Surrogate-model predictions

- P4/nmm TaMoN(001) on Pm-3m TiRe(100): estimated r²SCAN+rVV10 work of separation 5.6 J/m²
- film of rhombohedral B6O (01-12) on monoclinic GdTaO4 (001): estimated r²SCAN+rVV10 work of separation 2.69 J/m²
- film of monoclinic HgCdO2 (100) on orthorhombic RuSb2 (101): estimated r²SCAN+rVV10 work of separation 1.41 J/m²
- film of rhombohedral BaSnF6 (01-12) on tetragonal CuBSe2 (110): estimated r²SCAN+rVV10 work of separation 0.45 J/m²
- Ir (111) on top of Ta2B (101): estimated r²SCAN+rVV10 (remark: this method has passed no lab check, and failed one on pairs that react) work of separation 5.41 J/m²
- film of cubic Cs2GeF6 (111) on cubic Cu2O (111): estimated r²SCAN+rVV10 work of separation 0.24 J/m²
- film of hexagonal Lu (0001) on orthorhombic CaSO4 (100): estimated r²SCAN+rVV10 (remark: this method failed a lab check: work of separation) work of separation 1.14 J/m²
- I4/mmm NbPd3(001) on Fm-3m BaO(100): estimated r²SCAN+rVV10 (remark: this method failed a lab check: work of separation) work of separation 2.36 J/m²